Approximate values from a learned model for materials that may not exist

Q: What does ML-r2SCANh give for NaCaO3 (space group #148) (remark: without LO-TO splitting)?
A: The highest optical phonon frequency at Γ is 882 cm^-1.